Values estimated by a neural network for real and hypothetical materials (not simulated directly):

We ran ML-r2SCAN+rVV10 on a Hf(0001)/Mn5Si3-type Ti₅Si₃(101̄0) stack (remark: this method failed a lab check) and found that its work of separation is 3.99 J/m².
We ran ML-r2SCAN+rVV10 on a Ni(001)/fluorite-type BaF₂(110) stack (remark: this method failed a lab check) and found that its work of separation is 0.58 J/m².
We ran ML-r2SCAN+rVV10 on a Tl(0001)/SiC(112̄0) (4H type) stack (remark: this method failed a lab check) and found that its work of separation is 1.23 J/m².
We ran ML-r2SCAN+rVV10 on an Ir(111)/ilmenite-type MgTiO₃(101̄4) stack (remark: this method failed a lab check) and found that its work of separation is 1.20 J/m².